| Formula | Space group | System | Method | Remark | Ionization potential [eV] |
|---|---|---|---|---|---|
| Ag2S | P43212 | (102) surface | ML-r2SCAN | - | 5.5 |
| (001) CaGe₄Te₅ surface | I4/m, no. 87 | - | ML-r2SCAN+rVV10 | - | 4.7 |
| Bi3AsS6 | P21/m | (10-1) surface | ML-r2SCAN+rVV10 | - | 5.3 |
| (010) M'-TaHoO₄ surface | - | - | ML-r2SCAN | 4f levels left out | 8.0 |
| (01-12) CrEuF₆ surface | R-3, no. 148 | - | ML-r2SCAN | - | 7.6 |
| (001) Zn₂SrO₄ surface | I4₁/a, no. 88 | - | ML-r2SCAN | - | 4.6 |
| (111) GeC₂O₆ surface | Pa-3, no. 205 | - | ML-r2SCAN | - | 8.0 |
| (100) Li₂Mg₂AlP₃O₁₂ surface | C2, no. 5 | - | ML-r2SCAN | - | 7.0 |
| (111) BiYK₂Te₄ surface | P2/m, no. 10 | - | ML-r2SCAN+rVV10 | - | 4.8 |
| (010) TaYbO₄ surface | P2/c, no. 13 | - | ML-r2SCAN+rVV10 | - | 7.6 |
| (0001) HgBaO₂ surface | P6₃22, no. 182 | - | ML-r2SCAN | - | 4.1 |
| (11-20) ScCaON surface | P3m1, no. 156 | - | ML-r2SCAN | - | 3.3 |